# Learned estimates of DFT results for possibly hypothetical materials (not simulated directly)

| formula | space group | case | theory | defect formation enthalpy ΔHf [eV] |
|---|---|---|---|---|
| NdNiPt2 | Cmcm | neutral Ni vacancy, Ni-rich | ML-r2SCAN meta-GGA | 0.52 |
| Tl2Ag2NpS4 | I4/mmm, No. 139 | neutral Np vacancy, μ_Np at the Np-rich limit | ML-r2SCAN meta-GGA | 7.03 |
| Cu24Al7As | Pm-3m, No. 221 | neutral Cu vacancy, μ_Cu at the Cu-rich limit | ML-r2SCAN meta-GGA | 0.44 |
| GePoO4 | P2/c, No. 13 | neutral O vacancy, μ_O at the O-rich limit | ML-r2SCAN meta-GGA | 3.35 |
| SiHf2N3 | P-3m1 | neutral N vacancy, N-rich | ML-r2SCAN meta-GGA | 2.43 |
| TmAl12V3As8O39 | P2_1/c, No. 14 | neutral O vacancy, μ_O at the O-rich limit | ML-r2SCAN meta-GGA | 3.81 |
| Ag2ZnSnTeSe3 | P1, No. 1 | neutral Ag vacancy, μ_Ag at the Ag-rich limit | ML-r2SCAN+rVV10 | 0.45 |
| LaNi2O4 | I4_1/a, No. 88 | neutral La vacancy, μ_La at the La-rich limit | ML-r2SCAN+U | 11.88 |